Task: estimate the ML-DFT (r2SCAN) result for Pd5S8 [C2/m, no. 12].
Answer: electrical resistivity at 300 K 73 μΩ-cm

Q: What does ML-DFT (PBEsol) give for Dy2Mn13P8Pd [Immm, no. 71]?
A: The electrical resistivity at 300 K is 170 μΩ-cm.